triclinic Li7Sr8Zn3Ga8La14N31 (P1, #1)
functional: ML-r²SCAN
E_f: -1.05 eV/atom

trigonal ScB3S6 (P-31c, #163)
functional: ML-r²SCAN
electron effective mass m*: 1.31 m_0

trigonal HfS2(0001)/cubic BaSnO3(110) stack
functional: ML-r²SCAN+rVV10 with HSE06 band edges
ΔE_v (film relative to the substrate): 0.99 eV

non-crystalline SiYON (25.7 at.% Si, 13.8 at.% Y, 36.9 at.% O and 23.6 at.% N)
functional: ML-r²SCAN with HSE06's shift
remark: a learned potential made the glass; this method failed a lab check
predicted E_g (Tauc): 4.72 eV

cubic NaF(100)/rhombohedral BaTiO3(11-20) stack, fit 2
functional: ML-r²SCAN+rVV10 with HSE06 band edges
ΔE_v (film relative to the substrate): -2.56 eV

Fm-3m Al(111) on R-3c GaF3(01-12)
functional: ML-r²SCAN+rVV10 with HSE06 band edges
remark: this method failed a lab check
Φ_Bn: 0.90 eV

rhombohedral BaCu8Sb4Se7 (0001) surface (R-3m, #166)
functional: ML-r²SCAN+rVV10
work function Φ: 4.46 eV

Ba4RuO6 (R-3c), (11-20) surface
functional: an ML model of the study of adsorption in HSE06 (starting from r²SCAN+rVV10's structures)
S adsorption energy (HSE06): -1.23 eV

monoclinic Rb2Tb3V3Cu2O16 (P21/m, #11)
functional: ML-r²SCAN+U and HSE06
static dielectric constant: 10.8

tetragonal YRuPtSi2 (1 1 4) surface (I-4m2, #119)
functional: ML-r²SCAN
work function Φ: 4.14 eV

NbN(100)/1L α-In2Se3 (tetrahedral In down) junction
functional: ML-r²SCAN+rVV10
W_ad (unrelaxed): 1.47 J m⁻²

Co2Si in contact with Si(111), with segregated As
functional: ML-r²SCAN with HSE06 band edges
remark: this method failed a lab check
Φ_Bn: 0.40 eV

SrCa3Sn2O8 (Pnma)
functional: ML-r²SCAN
average linear thermal expansivity at T = 300 K: 9.7 ppm/°C

rhombohedral Ba4HfN5 (10-14) surface (R-3m, #166)
functional: ML-r²SCAN
surface formation energy: 0.38 J m⁻²

orthorhombic Sc2VRu3 (Amm2, #38)
functional: ML-r²SCAN
free-carrier plasma frequency: 4.35 eV

FrTl2NbS4 (I-42m), interstitial Tl
functional: ML-DD-RSH-CAM
remark: further charges may be stable
E(0/+) - E_VBM: 2.76 eV

orthorhombic SrY2Ge2Te (Pmmn, #59)
functional: ML-HSE
predicted electronic band gap: 0.00 eV

non-crystalline lead hafnium oxide (Hf/(Pb+Hf) = 0.47)
functional: ML-r²SCAN with HSE06's shift
remark: a learned potential made the glass; this method failed a lab check
predicted E_g (Tauc): 3.10 eV

RuAl(110) in contact with Al2O3(100) (β-gallia type)
functional: ML-r²SCAN+rVV10 with HSE06 band edges
Φ_Bn: 2.72 eV

amorphous Ba49Si21Se30
functional: ML-r²SCAN with HSE06's shift
remark: a learned potential made the glass; this method failed a lab check
predicted E_g (Tauc): 2.05 eV

NaY3S3 (P4/mmm), (001) surface
functional: ML-r²SCAN
work function Φ: 2.11 eV

tetragonal Mg4IrGa (I4/mcm, #140)
functional: ML-r²SCAN
predicted electronic band gap: 0.00 eV

Al2Ca2O5/GaN stack
functional: ML-r²SCAN with hybrid band edges
remark: a learned potential made the glass; this method failed a lab check
ΔE_c (insulator relative to the semiconductor): 1.90 eV

orthorhombic BaCoCuF7 (Pbcm, #57), calculated at 300 K
functional: ML-r²SCAN+U
isotopically pure lattice thermal conductivity: 1.44 W m⁻¹ K⁻¹